Estimated by a model fitted to DFT

copper indium sulfide (101) on a zinc cyanamide (110) substrate
functional: ML-estimated r2SCAN+rVV10
work of separation: 0.94 J/m²

zinc blende-structured silicon carbide (110) covered by bismuth(0001)
functional: ML-estimated r2SCAN+rVV10
remark: this method failed its lab check
work of separation: 1.21 J/m²

C2/c Cu6Sn5(100) on Fm-3m LaBi(100)
functional: ML-estimated r2SCAN+rVV10
work of separation: 1.17 J/m²

Fm-3m Pb(111) on I4122 CdAs2(100)
functional: ML-estimated r2SCAN+rVV10
remark: this method failed a lab check: work of separation
work of separation: 0.79 J/m²